These calculated values have been blurred a little, so none is exact.

Note that the approximate HSE site energy inside GaP with respect to that inside Si for interfacial F_i in GaP/Si(001) (impurity sheet density 1.69×10¹⁴ cm⁻²) is 0.20 eV.
Method: approximate r²SCAN; property: transfer energy from bulk Si to bulk Ge; structure: N in place of Ge or Si at the interface of Ge on Si(110) (1.59×10¹⁴ per cm²) (remark: another sort of site lies lower); value: about 0.5 eV.
Within the approximate HSE approximation, the E(dopant in Al$_{0.25}$Ga$_{0.75}$As) − E(dopant in GaAs) for Zn in place of Al or Ga at the interface of Al0.25Ga0.75As on GaAs(001) (1.56×10¹⁴ per cm²) takes the value about -0.06 eV.
Modelling C substituting for As at the In$_{0.5}$Al$_{0.5}$As/In$_{0.5}$Ga$_{0.5}$As(001) heterointerface (impurity sheet density 1.44×10¹⁴ cm⁻²) with approximate r²SCAN, one finds that the E(dopant in In$_{0.5}$Al$_{0.5}$As) − E(dopant in In$_{0.5}$Ga$_{0.5}$As) is -0.13 eV.
Approximate HSE E(dopant in In$_{0.25}$Ga$_{0.75}$As) − E(dopant in GaAs) for P in place of As at the interface of In0.25Ga0.75As on GaAs(001) (1.56×10¹⁴ per cm²): about 0.0 eV.
When Te substituting for As at the Al$_{0.5}$Ga$_{0.5}$As/GaAs(001) heterointerface (impurity sheet density 1.56×10¹⁴ cm⁻²) is treated with approximate r²SCAN, the E(dopant in Al$_{0.5}$Ga$_{0.5}$As) − E(dopant in GaAs) is -0.16 eV.
The approximate HSE value of the E(dopant in In$_{0.25}$Ga$_{0.75}$As) − E(dopant in GaAs) for interstitial Cu at the In$_{0.25}$Ga$_{0.75}$As/GaAs(001) interface (impurity sheet density 1.56×10¹⁴ cm⁻²) is about -0.3 eV.
With the approximate r²SCAN functional, the E(dopant in Al$_{0.25}$Ga$_{0.75}$As) − E(dopant in GaAs) for Bi substituting for As at the Al$_{0.25}$Ga$_{0.75}$As/GaAs(001) heterointerface (impurity sheet density 1.56×10¹⁴ cm⁻²) works out to 0.13 eV.
